Sn₃Ni₂B (110) surface (space group P4₁32, No. 213) by ML-r2SCAN -> E_surf 0.7 J/m^2
Mo (molybdenum) (space group P6₃/mmc, No. 194), Ba at infinite dilution by ML-r2SCAN -> impurity solution energy relative to its pure element 6.4 eV